Estimates for ideal, clean interfaces

| Formula | Functional | Remark | Interfacial work of separation [J m-2] |
|---|---|---|---|
| Im-3m Ra(110) on I41/amd LuPO4(100) | estimated r²SCAN+rVV10 | this method failed a lab check: work of separation | 0.58 |
| orthorhombic CrB(010)/tetragonal BaHI(001) | estimated r²SCAN+rVV10 | this method failed a lab check: work of separation | 0.73 |
| orthorhombic Ru₅Si₃(100)/rhombohedral NaHoS₂(101̄4) | estimated r²SCAN+rVV10 | this method failed a lab check: work of separation | 1.5 |
| cubic RbCl(100)/PuBr3-type DyCl₃(021) | estimated r²SCAN+rVV10 | - | 0.16 |
| cubic Ta₃Al₂C(100)/hexagonal TiB₂(101̄2) | estimated r²SCAN+rVV10 | - | 4.34 |
| tetragonal Zr₃GeO₈(001)/orthorhombic K₂PtS₂(001) | estimated r²SCAN+rVV10 | - | 0.59 |
| R-3m LaCuO2(01-12) on Fm-3m SrSe(100) | estimated r²SCAN+rVV10 | - | 0.61 |
| hexagonal LaZn₅(0001)/orthorhombic BaPd(010) | estimated r²SCAN+rVV10 | - | 1.59 |